Estimates for ideal, clean interfaces

[ML-predicted r²SCAN+rVV10] TaNi₂(110) [I4/mmm] grown on Ta₂C(10-10) [P-3m1]: separation work = 5.13 J/m^2
[ML-predicted r²SCAN+rVV10] YIr₂(110) [Fd-3m] grown on MnBi(10-10) [P6₃/mmc]: separation work = 2.86 J/m^2